Formula & Symmetry & System & Functional & Result \\
\hline
MgPuF6 & C2/m & - & ML-r2SCAN+U+rVV10 & maximum spin moment within an atomic sphere 3.57 μB \\
SF4 & P212121 & - & ML-r2SCAN+rVV10 & Θ_D from the first moment of the phonon DOS 663 K \\
FeGa₃O₈Sr₂ & P-43n, #218 & T = 300 K & ML-r2SCAN+U & lattice contribution to the thermal diffusivity 0.85 mm²/s \\
La2GaCoGe4Rh2 & I-4m2 & - & ML-DFT (r2SCAN) & longitudinal sound velocity 4.73 km/s \\